Provenance: each value below was estimated by a machine-learned model emulating the named method, and none was calculated or measured. Some random noise has been added.

For reference, the ML-estimated HSE binding energy (positive if they attract) (between neutral defects) for Cr on Ge's site next to interstitial Au in diamond-cubic Ge (Fd-3m) is 1.6 eV.
Based on ML-estimated HSE, the binding energy of the complex for neutral pair from neutral constituents (isolated defects minus complex) for the (Cu_i–F_Si) defect complex in zinc-blende SiGe (compositionally ordered alloy) is estimated at 2.2 eV.
System: an interstitial Nb atom trapped by a complex of one vacancy and three Be on adjoining lattice sites in silicon (Si) (remark: all defects neutral); functional: ML-estimated HSE; interstitial trapping energy: about 2.6 eV.
For Fe on Ge's site next to interstitial Fe in diamond-cubic Ge (Fd-3m), the ML-estimated HSE binding energy (positive if bound) for neutral pair from neutral constituents is 2.2 eV.
Using ML-estimated HSE, we find that the neutral-interstitial binding energy for the defect in diamond-cubic germanium made by adding a single Mo interstitial to a monovacancy with four Te substituted in its first shell is 0.9 eV.
